# Surrogate-model predictions for materials that may not exist

With ML-r2SCAN+rVV10, we obtain for Cs2S [P2221, #17] a compression modulus of 15.4 GPa. With ML-r2SCAN+rVV10, we obtain for monolayer PdS2 on a Zr(0001) electrode an unrelaxed work of separation W_sep of 6.73 J m-2. Calculations on the Ta2C/CdSe(0001) interface with ML-r2SCAN yield an interfacial energy γ of 0.63 J m-2. With ML-HSE06, we obtain for the (10-1) surface of Ge7Si25 [P1, #1] (from the bulk band edges) a valence band maximum below the vacuum level of 5.08 eV.